# Approximate values from a learned model (not calculations)

crystal; symmetry; system; method; ΔE_f [eV]
BCr5; Pmmn; v_B^0 defect, B-rich; ML-r2SCAN; 2.45
Na3NbO4; I-43m; neutral O vacancy, O-rich; ML-r2SCAN; 6.28
Au2Ba2HfSe5; C2/m; v_Se^0 defect, Se-rich; ML-r2SCANh; 1.63
Co3SrTa2; P6/mmm; v_Sr^0 defect, Sr-rich; ML-r2SCAN; 1.75